Machine-learning estimates, not calculations

rutile TiO2 (P42/mnm), Lu on Ti's site next to S on O's site by surrogate HSE06 -> binding energy (positive if they attract) (Lu_Ti(-1) + S_O(+2) → Lu_Ti–S_O(+1)) 0.14 eV
C (Fd-3m, #227), substitutional N dopant complexed with a vanadium interstitial by ML-estimated HSE06 -> binding energy (positive if they attract) (N_C(0) + vanadium_i(+1) → N_C–vanadium_i(+1)) 3.05 eV
sapphire (Al2O3), Li at the Al position complexed with Y at the Al position (Li_{Al}–Y_{Al}) by ML-estimated HSE06 -> binding energy (positive if they attract) (Li_Al(-1) + Y_Al(0) → Li_Al–Y_Al(-1)) 0.53 eV
wurtzite AlN, B at the Al position complexed with Ta at the Al position (B_{Al}–Ta_{Al}) by estimated HSE06 -> binding energy (positive if they attract) (between neutral defects) 0.5 eV
c-Si, substitutional Pt dopant complexed with a Fe interstitial (Pt_{Si}–Fe_{i}) by ML-estimated HSE06 -> binding energy (positive if they attract) (between neutral defects) 0.99 eV
baddeleyite (ZrO2), Y at the Zr position complexed with interstitial O (Y_{Zr}–O_{i}) by ML-predicted HSE06 -> binding energy (positive if they attract) (Y_Zr(-1) + O_i(-2) → Y_Zr–O_i(-3)) -0.06 eV
hexagonal BN, Cl at the N position complexed with Cl at the N position (Cl_{N}–Cl_{N}) by ML-HSE06 -> binding energy (positive if they attract) (Cl_N(0) + Cl_N(0) → Cl_N–Cl_N(0)) 1.16 eV
monoclinic HfO2 (P21/c), Al on Hf's site next to interstitial O by surrogate HSE06 -> binding energy (positive if they attract) (Al_Hf(-1) + O_i(+2) → Al_Hf–O_i(+1)) 1.69 eV